Learned estimates of DFT results for known or invented materials:

We ran an ML model of a dielectric-dependent hybrid+SOC on the silver niobate–potassium tantalate heterointerface, (001) orientation, at the in-plane lattice constant of La₀.₅Bi₀.₅ScO₃ (remark: this method failed a lab check) and found that its valence-band edge of the first layer above that of the second layer is 0.76 eV. We ran ML-r2SCAN on an Os₃Zn gate electrode on a-Al₂O₃ (remark: a learned potential made the glass) and found that its unrelaxed work of separation is 1.34 J m⁻². When the (2-1-11) face of Sc₆VZr₂N₆ (P-31m, #162) is calculated with ML-r²SCAN+rVV10, the work function is 3.04 eV. We ran ML-r2SCAN on the (221) face of SbHg₂AlS₄ (Cmm2, #35) and found that its ionisation energy is 5.75 eV. When Ba₃SrPdO₆ (R-3c, #167) is calculated with ML-HSE06, the estimated band-gap energy is 3.51 eV. We ran ML-r2SCAN on amorphous 56.2Ta₂O₅-23.4SiO₂-20.3TeO₂ (mol%) (remark: a learned potential made the glass) and found that its DC dielectric constant is 15.5. When the (10-14) surface of CaSn(BO3)2 (R-3) (from the bulk band edges) is calculated with ML-r2SCAN, the ionisation energy is 7.47 eV. We ran ML-r²SCAN+rVV10 on bilayer RuOBr2 (remark: this method failed a lab check) and found that its interfacial work of separation is 0.276 J m⁻². We ran ML-r2SCAN on a-Sb₄₀Se₅₄Te₆ (remark: a learned potential made the glass) and found that its DC dielectric constant is 31.3. When the (111) face of GePd₃Rh (Fm-3m, #225) is calculated with an ML model of the study of adsorption in HSE06+D4 (starting from r²SCAN's structures), the ΔE_ads of S (HSE06-D4) is -1.77 eV. We ran ML-r2SCAN on amorphous Al47La41Hf12 oxide (remark: a learned potential made the glass) and found that its DC dielectric constant is 16.9. When the Al₀.₀₆₂₅Ga₀.₉₃₇₅As₀.₈₁₂₅P₀.₁₈₇₅–InₓGa₁₋ₓP (x = 0.5) heterointerface, (001) orientation, at the in-plane lattice constant of GaAs is calculated with ML-HSE06+SOC (remark: this method failed a lab check), the conduction-band edge of the second layer above that of the first layer is 0.04 eV. We ran ML-r²SCAN with HSE06 band edges on the V_Se defect in CuInHfSe₃ (P1, #1) (remark: further charges may be stable) and found that its E(−/0) - E_VBM is 0.95 eV. We ran ML-r2SCAN on Ti₄Ir₂Pt₃ (C2/m, #12) and found that its formation energy is -0.92 eV per atom. We ran ML-r2SCAN on Se in Cu at 700 K and found that its Gibbs free energy of grain boundary segregation is -0.80 eV. When the (211) face of BiPtSe (P2₁3, #198) is calculated with ML-RPBE, the surface formation energy is 0.34 J m⁻².